Formula  Symmetry  Functional  Remark  Estimated slope of the minimum direct gap vs. ln(V/V0) [eV]
Ba1 La2 O6 Ru1  #146  ML-r²SCAN  -  0.47
Be1 P2 Si1  #122  ML-r²SCAN  -  2.43
As12 Ge1 Mg6 Si2 Sn3  #16  ML-r2SCAN+rVV10  -  -4.99
Fe1 O3 Sb1  #148  ML-r2SCAN+U  -  2.03
La2OSe2  P21/c  ML-r²SCAN  -  0.85
C8H12CoN2Te4Se  #26  ML-r2SCAN+rVV10  -  0.88
As2 O6 V1  #15  ML-r²SCAN  -  0.51
Bi3 Ho1 S6  #148  ML-r²SCAN  4f levels left out  0.86